Task: estimate the ML-HSE06 hybrid DFT result for CaSO<sub>4</sub> (I4<sub>1</sub>/a, #88).
Answer: estimated E<sub>gap</sub> 7.96 eV

Q: What does ML-HSE06 hybrid DFT give for C<sub>14</sub>H<sub>12</sub>CuNO (P-1, #2)?
A: The estimated E<sub>gap</sub> is 2.66 eV.

Task: estimate the ML-HSE06 hybrid DFT result for CaHoIrS<sub>6</sub> (C2, #5) (remark: 4f levels left out).
Answer: estimated E<sub>gap</sub> 1.48 eV

Task: estimate the ML-HSE06 hybrid DFT result for Ba5In6Si10Sb18 (Pbam).
Answer: estimated E<sub>gap</sub> 0.62 eV

Task: estimate the ML-HSE06 hybrid DFT result for monoclinic Tl2AgMnBr6 (C2/m).
Answer: estimated E<sub>gap</sub> 0.00 eV

Q: What does ML-HSE06 hybrid DFT give for Ni<sub>8</sub>RuSe<sub>8</sub> (Fm-3m, #225)?
A: The estimated E<sub>gap</sub> is 0.00 eV.

Task: estimate the ML-DD-r2SCANH with spin-orbit coupling result for Li-exchanged natrolite (Li<sub>2</sub>Al<sub>2</sub>Si<sub>3</sub>O<sub>10</sub>·2H<sub>2</sub>O).
Answer: estimated E<sub>gap</sub> 9.74 eV

Task: estimate the ML-HSE06 hybrid DFT result for CsLiI<sub>2</sub> (R-3m, #166).
Answer: estimated E<sub>gap</sub> 4.86 eV

Q: What does ML-HSE06 hybrid DFT give for ZnZrTe<sub>2</sub> (R3m, #160)?
A: The estimated E<sub>gap</sub> is 0.00 eV.

Task: estimate the ML-G0W0 with spin-orbit coupling result for In<sub>2</sub>SnS (Cmmm, #65).
Answer: estimated E<sub>gap</sub> 0.34 eV

Task: estimate the ML-HSE06 hybrid DFT result for Y<sub>3</sub>AsO<sub>6</sub> (R-3, #148).
Answer: estimated E<sub>gap</sub> 3.94 eV

Task: estimate the ML-HSE06 hybrid DFT result for Rb<sub>2</sub>HgSnSe<sub>4</sub> (I-42m, #121).
Answer: estimated E<sub>gap</sub> 2.33 eV

Q: What does ML-HSE06 hybrid DFT give for Rb<sub>2</sub>In<sub>2</sub>TeSe<sub>2</sub>O (P2<sub>1</sub>, #4)?
A: The estimated E<sub>gap</sub> is 2.56 eV.

Task: estimate the ML-HSE06 hybrid DFT result for AgInZrTe<sub>4</sub> (P1, #1).
Answer: estimated E<sub>gap</sub> 0.81 eV

Q: What does ML-HSE06 hybrid DFT give for Ra<sub>3</sub>Ti<sub>2</sub>O<sub>7</sub> (I4/mmm, #139)?
A: The estimated E<sub>gap</sub> is 3.34 eV.

Task: estimate the ML-HSE06 hybrid DFT result for BaSnGe<sub>2</sub>O<sub>6</sub> (P2<sub>1</sub>, #4).
Answer: estimated E<sub>gap</sub> 3.84 eV

Q: What does ML-G0W0 with spin-orbit coupling give for GaYO3 (R-3)?
A: The estimated E<sub>gap</sub> is 6.22 eV.

Task: estimate the ML-HSE06 hybrid DFT result for Re<sub>6</sub>InAs<sub>13</sub> (R3m, #160).
Answer: estimated E<sub>gap</sub> 0.79 eV

Q: What does ML-HSE06 hybrid DFT give for ZrTi<sub>3</sub>V<sub>4</sub>Ag<sub>4</sub>O<sub>20</sub> (P-1, #2)?
A: The estimated E<sub>gap</sub> is 3.16 eV.

Task: estimate the ML-HSE06 hybrid DFT result for Sr<sub>3</sub>Al<sub>2</sub>Ge<sub>3</sub> (Cmcm, #63).
Answer: estimated E<sub>gap</sub> 0.00 eV

Task: estimate the ML-HSE06 hybrid DFT result for MgP<sub>2</sub> (P2<sub>1</sub>/c, #14).
Answer: estimated E<sub>gap</sub> 1.71 eV

Q: What does ML-HSE06 hybrid DFT give for Sn<sub>3</sub>(O<sub>2</sub>)<sub>2</sub> (P-6m2, #187)?
A: The estimated E<sub>gap</sub> is 2.37 eV.

Task: estimate the ML-HSE06 hybrid DFT result for CuMgTi<sub>2</sub>O<sub>6</sub> (P-1, #2).
Answer: estimated E<sub>gap</sub> 3.55 eV

Q: What does an ML model of an optimally tuned hybrid give for RbNdSe<sub>2</sub> (R-3, #148) (remark: 4f levels left out)?
A: The estimated E<sub>gap</sub> is 3.47 eV.

Task: estimate the ML model of an optimally tuned hybrid with spin-orbit coupling result for Y2ScNbO7 (Imma).
Answer: estimated E<sub>gap</sub> 4.84 eV

Task: estimate the ML-HSE06 hybrid DFT result for K<sub>2</sub>NaLiSe<sub>2</sub>O<sub>8</sub> (P1, #1).
Answer: estimated E<sub>gap</sub> 5.98 eV

Task: estimate the ML-HSE06 hybrid DFT result for TeVS2 (P-6m2).
Answer: estimated E<sub>gap</sub> 0.00 eV

Task: estimate the ML-HSE06 hybrid DFT result for Cs5DyO4 (Pmmn) (remark: 4f levels left out).
Answer: estimated E<sub>gap</sub> 3.04 eV

Task: estimate the ML-HSE06 hybrid DFT result for Sc<sub>12</sub>Sn<sub>2</sub>BiRh<sub>2</sub>Se<sub>12</sub> (P2<sub>1</sub>/m, #11).
Answer: estimated E<sub>gap</sub> 0.00 eV

Task: estimate the ML-HSE06 hybrid DFT result for BaMgSe<sub>2</sub> (P6<sub>3</sub>/mmc, #194).
Answer: estimated E<sub>gap</sub> 2.43 eV

Q: What does ML-HSE06 hybrid DFT give for Lu<sub>2</sub>HfS<sub>5</sub> (C2/m, #12)?
A: The estimated E<sub>gap</sub> is 2.31 eV.

Task: estimate the ML-HSE06 hybrid DFT result for Ta<sub>3</sub>S<sub>6</sub>N (Cm, #8).
Answer: estimated E<sub>gap</sub> 0.99 eV